The numbers that follow are not calculations or measurements: all are machine-learned estimates of what the specified method would give. Some random noise has been added.

With surrogate HSE, the Eb for neutral defects (> 0 is attractive) for Bi_{O}-Sc_{Ge} in quartz-type germanium(IV) oxide is 3.0 eV.
[surrogate HSE] The neutral-state binding energy for an extra nickel atom on the monolayer as a nearest neighbour of niobium occupying one W site in 1L-WS2 is 2.0 eV.
For the complex binding energy (positive means attraction) for neutral defects of Ba on Ca's site next to O on F's site in CaF2 (Fm-3m), surrogate HSE yields about 0.0 eV.
When a nearest-neighbor Cr(Al)–N(i) pair in θ-Al2O3 is treated with surrogate HSE, the binding energy (positive if they attract) (between neutral defects) is about 1.8 eV.
The predicted binding energy of the complex (neutral pair from neutral constituents, energy released on pairing) for the Feᵢ-Zrᵢ complex in ZnTe (F-43m, cubic), using surrogate HSE, is about 1.5 eV.
According to surrogate HSE, the complex binding energy (positive = bound) for neutral pair from neutral constituents for a vacancy of As next to interstitial Ag in zinc-blende AlAs (F-43m) equals 2.97 eV.
When the N-Si pair (N_As–Si_Al) in zinc-blende AlAs is treated with surrogate HSE, the E_bind for neutral defects (positive if bound) is 0.3 eV.
Estimated pair binding energy (positive = bound) for neutral pair from neutral constituents for a complex of the nitrogen interstitial and the palladium interstitial ($\mathrm{N_{i}}$–$\mathrm{Pd_{i}}$) in rhombohedral perovskite LaAlO$_{3}$ (surrogate HSE): 4.3 eV.
System: Te on N's site next to interstitial S in wurtzite AlN (P63mc); functional: surrogate HSE; binding energy (positive if they attract) (between neutral defects): 3.4 eV.
For the association energy (positive if bound) for neutral pair from neutral constituents of H substituting for N next to a Cl interstitial defect in 2H-aluminum nitride, surrogate HSE yields about 5.30 eV.
The surrogate HSE prediction for the association energy for neutral defects (positive = bound) of a pair made of a vanadium interstitial defect and a Ni interstitial defect in HfO2 (#29) is 0.4 eV.
The surrogate HSE functional places the complex binding energy for neutral defects (isolated defects minus complex) for a nearest-neighbor Zr_W–Co_W pair in 2H-tungsten disulphide (P6₃/mmc, No. 194) at 1.19 eV.
With the surrogate HSE functional, the binding energy of the complex for neutral pair from neutral constituents (positive = bound) for interstitial Mo next to interstitial Ta in 4H-SiC (P63mc) works out to about 2.78 eV.
